Estimates, from a fitted model

# ML-estimated band gap [electron volts]; ML-estimated bulk modulus [GPa]; ML-estimated volume per atom [Å³ per atom]; ML-estimated isotropic shear modulus [GPa]; ML-estimated hardness [GPa]
Nd2ZnRuO6: 0.92 170 12.2 52 10
Zn$_{6}$Mg$_{3}$Dy$_{2}$S$_{12}$: 2.96 64 21 31 2.9
Tl$_{0.8}$In$_{0.9}$Sn$_{0.1}$Se$_{2}$: 1.74 24 28 13 1.1
Sn$_{4}$Rh$_{2}$ZnS$_{6}$: 1.03 73 21 35 3.5
Li$_{1.75}$Cu$_{0.25}$TeS$_{3}$: 1.66 28 21 15 1.7
CrLiO7V2: 2.05 70 11.8 41 6.4
CdCSe$_{2}$O$_{5}$: 4.26 39 14.7 16 2.5
Co$_{3}$Zn$_{2}$H$_{7}$O$_{10}$: 2.61 100 8.1 46 5.8
Pr$_{2}$BaSb$_{2}$O$_{9}$: 3.94 120 14.4 66 7.2
Gd3TeO6Cl3: 3.75 90 16.6 38 3.4
TlCu$_{2}$ICl$_{2}$: 2.68 23 26 10 0.79
AgBaB$_{9}$O$_{15}$: 4.00 61 11.4 30 7.1
BaLaPS: 1.48 53 30 30 3.3
LiBa2InS4: 3.16 44 26 24 2.6
Bi0.82Ce0.18P3O9: 4.52 51 13.4 34 5.8
hexagonal InAs$_{0.08}$N$_{0.92}$ (P6$_{3}$mc): 0.76 120 16.0 55 7.6
Dy$_{0.05}$Tm$_{0.95}$Ni$_{0.96}$Sb: 0.16 100 20 62 5.9
Ge$_{0.9}$Ca$_{0.1}$Se: 1.25 35 24 19 1.6
CoMn$_{0.1}$P$_{0.9}$S: 0.35 150 13.6 110 12
Cu0.5Zr0.9P0.1Ba1.75S4: 1.83 54 25 29 3.0
Cs$_{0.2}$K$_{0.8}$Br: 6.86 15 38 7.3 0.09
In3SiSb3O14: 3.73 170 11.9 69 9
SnBi$_{2}$Se$_{3.6}$S$_{0.4}$: 0.49 42 28 21 0.9
Mn$_{2}$RbCl$_{6}$: 2.56 18 26 7.6 1.0